Estimates for ideal, clean interfaces

Within ML-estimated r2SCAN+rVV10, Nb<sub>5</sub>N<sub>6</sub>(0001) (P6<sub>3</sub>/mcm) deposited on NbAs<sub>2</sub>(10-1) (C2/m) is found to have an ideal work of separation (W<sub>sep</sub>) of 2.2 J/m2.

Co<sub>2</sub>FeAl(110) (Fm-3m) deposited on Ta<sub>2</sub>Se<sub>3</sub>(10-1) (P2<sub>1</sub>/m) was studied in ML-estimated r2SCAN+rVV10, where its ideal work of separation (W<sub>sep</sub>) equals 1.4 J/m2.

Within ML-estimated r2SCAN+rVV10, NiB(111) (Cmcm) deposited on CaF<sub>2</sub>(110) (Fm-3m) (remark: this method failed a lab check: work of separation) is found to have an ideal work of separation (W<sub>sep</sub>) of 0.5 J/m2.

Pm-3m LaB6(111) on Cmcm NiB(010) was studied in ML-estimated r2SCAN+rVV10, where its ideal work of separation (W<sub>sep</sub>) equals 2.1 J/m2.

Within ML-estimated r2SCAN+rVV10, Y<sub>5</sub>Si<sub>3</sub>(10-10) (P6<sub>3</sub>/mcm) deposited on Li(100) (Im-3m) is found to have an ideal work of separation (W<sub>sep</sub>) of 1.5 J/m2.

CaF<sub>2</sub>(110) (Fm-3m) deposited on ZnGeP<sub>2</sub>(101) (I-42d) was studied in ML-estimated r2SCAN+rVV10, where its ideal work of separation (W<sub>sep</sub>) equals 0.6 J/m2.

Within ML-estimated r2SCAN+rVV10, CoPt(100) (P4/mmm) deposited on BeTe(111)A (F-43m) (remark: this method failed a lab check: work of separation) is found to have an ideal work of separation (W<sub>sep</sub>) of 2.2 J/m2.

P21/m Bi2In4S9(100) on F-43m BeTe(100) was studied in ML-estimated r2SCAN+rVV10, where its ideal work of separation (W<sub>sep</sub>) equals 0.6 J/m2.

Within ML-estimated r2SCAN+rVV10, Al(111) (Fm-3m) deposited on Cu<sub>2</sub>SnTe<sub>3</sub>(101) (Imm2) is found to have an ideal work of separation (W<sub>sep</sub>) of 1.1 J/m2.

Within ML-estimated r2SCAN+rVV10, YB<sub>12</sub>(110) (Fm-3m) deposited on Mg<sub>2</sub>Ge(110) (Fm-3m) (remark: this method failed a lab check: work of separation) is found to have an ideal work of separation (W<sub>sep</sub>) of 2.1 J/m2.

Ni<sub>3</sub>Sn<sub>4</sub>(001) (C2/m) deposited on RbF(100) (Fm-3m) was studied in ML-estimated r2SCAN+rVV10 (remark: this method failed a lab check: work of separation), where its ideal work of separation (W<sub>sep</sub>) equals 0.3 J/m2.

Within ML-estimated r2SCAN+rVV10, NdBO<sub>3</sub>(100) (Pnma) deposited on As<sub>2</sub>Te<sub>3</sub>(100) (C2/m) is found to have an ideal work of separation (W<sub>sep</sub>) of 0.3 J/m2.